| Formula | Space group | System | Functional | Remark | Result |
|---|---|---|---|---|---|
| amorphous Ga0.5Zr0.5O1.5N0.17–InGaAs2 interface | - | - | ML-r²SCAN with hybrid band edges | a learned potential made the glass; this method failed a lab check | conduction band offset (CBO, Ga0.5Zr0.5O1.5N0.17 minus InGaAs2) 2.04 eV |
| ZnAl2S4(110) covered by Ta2C(01-11) | - | - | ML-r²SCAN+rVV10 with HSE06 band edges | this method failed a lab check | Schottky barrier to the conduction band 0.82 eV |
| a-SiO2/a-HfO2 (oxide layer: 50% Ba + 50% Li) | - | - | ML-r2SCAN | a learned potential made the glass; this method failed a lab check; the HfO2 is largely crystalline | ΔVth -1.199 V |
| Sb | R-3m | dilute P solute | ML-r²SCAN+rVV10 | - | E_sol relative to the pure solute element 0.44 eV |
| P63/mmc Be(0001) on P-3m1 HfS2(0001) | - | - | ML-r²SCAN+rVV10 with HSE06 band edges | this method failed a lab check | Schottky barrier to the conduction band 0.42 eV |
| amorphous indium gallium aluminum tin oxide (In0.59Ga0.18Al0.15Sn0.08O1.54) | - | - | ML-r²SCAN+rVV10 | a learned potential made the glass | energy of formation -2.02 eV/atom |
| sodium gold chloride NaAuCl6 | C2/m, #12 | - | ML-r²SCAN+rVV10 | - | average electron effective mass 1.91 m_e |
| Pnma YScO3(001) on P21/c Mg3P2O8(011) | - | - | ML-r²SCAN+rVV10 with HSE06 band edges | - | valence band discontinuity ΔEv (positive if higher in YScO3) 1.43 eV |
| Sn | I4_1/amd, #141 | dilute solid solution of barium | ML-r2SCAN | - | E_sol relative to the pure solute element -1.16 eV |
| barium bismuth oxide Ba5Bi6O18 | C2/c, #15 | - | ML-r2SCAN | - | estimated electronic band gap 0.00 eV |
| 1L MoSSe (Se side down)/Hf(0001) | - | - | ML-r²SCAN+rVV10 with HSE06 band edges | this method failed a lab check | Schottky barrier to the conduction band 0.79 eV |
| Nb3Ga on GaN(0001) | - | - | ML-r²SCAN with HSE06 band edges | this method failed a lab check | Schottky barrier to the conduction band 0.68 eV |